These calculated values have been blurred a little, so none is exact

HfO2 (space group P21/c), Br_i(+1), monoclinic by approximate r2SCAN → activation energy for migration (within the (1 0 0) plane) 1.84 eV
wurtzite GaN (space group P63mc), nearest-neighbour configuration of a vacant Ga site and In on the Ga sublattice by approximate HSE06 (remark: In_Ga–v_Ga(+1) can rearrange into a lower defect; In_Ga–v_Ga can rearrange into a lower defect) → association energy for In_Ga(0) + v_Ga(+1) → In_Ga–v_Ga(+1) 0 eV
wurtzite AlN, As substituting N and migrating via a N vacancy in the +1 charge state by approximate HSE06 → hopping barrier for long-range diffusion (within the (0 0 1) plane) 5.14 eV
HfZrO4 (space group Pc), single N atom replacing O and Si substituting for Hf side by side, an ordered alloy by approximate HSE06 → E_B (neutral) 0.74 eV